{"formula": "BiMg2O2(PO4)", "sg": "Pnma", "xc": "ML-HSE06", "ion-clamped dielectric constant": 3.22}
{"formula": "CsK4GaMoO7", "sg": "C2/m, No. 12", "xc": "ML-r2SCAN+U and HSE06", "ion-clamped dielectric constant": 2.92}